Machine-learning estimates, not calculations

crystal  theory  work of separation W_sep [J/m2]
C2/m BiSe2(10-1) on Fd-3m Ge(111)  ML-r²SCAN+rVV10  1.5
Nb2B3(010) grown on AuZn(100)  ML-r²SCAN+rVV10  4.2